Estimates for ideal, clean interfaces

{"compound": "LaH2 (110)/rhombohedral CuAlO2 (01-12) stack", "method": "estimated r²SCAN+rVV10", "remark": "this method failed a lab check: work of separation", "work of interfacial separation [J/m2]": 1}
{"compound": "SrHg (100)/InGaP2 (001) [zincblende (100)] stack", "method": "estimated r²SCAN+rVV10", "remark": "this method failed a lab check: work of separation", "work of interfacial separation [J/m2]": 1.85}
{"compound": "P63/mmc Ti(0001) on Pm-3m VIr3(111)", "method": "estimated r²SCAN+rVV10", "work of interfacial separation [J/m2]": 5.8}
{"compound": "P63/mmc Ti(10-10) on R-3m SrZrN2(10-14)", "method": "estimated r²SCAN+rVV10", "remark": "this method failed a lab check: work of separation", "work of interfacial separation [J/m2]": 2.57}